# Predictions of a model fitted to DFT for materials that may not exist (not calculations)

[ML-r2SCAN+rVV10] K (111) on a ZnSe (100) substrate, coincidence cell 2: interface dipole potential = -2.25 eV